Estimated by a model fitted to DFT

ML-predicted HSE predicts that a defect pair of Cu in an interstitial position and a Re-for-Hf substitution (Cu_i–Re_Hf) in monoclinic HfO2 (space group P21/c, no. 14) has a binding energy (positive if they attract) (between neutral defects) of 1.18 eV.